Approximate values from a learned model for known or invented materials.

Compound	Symmetry	Case	Method	Result
Zn3Pt4	I4/mmm	(001) surface	ML-RPBE	energy of adsorption of OH (GGA-RPBE) 0.6 eV
Po8Ge2Pt	C2/m	(201) surface	ML-RPBE	DFT-RPBE adsorption energy E_ads of N 1.7 eV
trigonal CaLaCo	P-3m1	(01-11) slab	an ML model of the study of adsorption in HSE06+D4 (starting from r2SCAN+rVV10's structures)	HSE06+D4 adsorption energy of hydrogen -0.8 eV
hexagonal CoNb2N3	P63/mcm	(10-12) slab	ML-RPBE	energy of adsorption of OH (GGA-RPBE) -1.4 eV
ZrNb2C2	C2/c	(10-1) surface	an ML model of the study of adsorption in HSE06+D4 (starting from r2SCAN's structures)	HSE06+D4 adsorption energy of oxygen -3.0 eV
TiNbC2	R-3m	(10-14) surface	ML-RPBE	energy of adsorption of OOH (GGA-RPBE) 3.3 eV
trigonal Hf4TiSn3O4	P-3m1	(0001) slab	ML-r2SCAN	DFT-r2SCAN adsorption energy of atomic fluorine -1.0 eV
tetragonal AcTaO4	I41/a	(001) slab	an ML model of the study of adsorption in HSE06 (starting from r2SCAN's structures)	ΔE_ads(H2O) at the HSE06 level -0.7 eV
rhombohedral FeRu3Si4	R-3m	(10-14) slab	an ML model of the study of adsorption in HSE06+D4 (starting from r2SCAN's structures)	HSE06+D4 adsorption energy of hydrogen -0.4 eV
tetragonal MnFeNi2	P4/mmm	(100) slab	ML-RPBE	DFT-RPBE adsorption energy E_ads of S -2.2 eV
Li6Nb2O7	P-1	(001) surface	an ML model of the study of adsorption in HSE06 (starting from r2SCAN's structures)	HSE06-calculated fluorine adsorption energy ΔE_F -1.6 eV
Y4Sc12BP3S12	Cmmm	(010) surface	ML-RPBE	DFT-RPBE adsorption energy E_ads of H 0.0 eV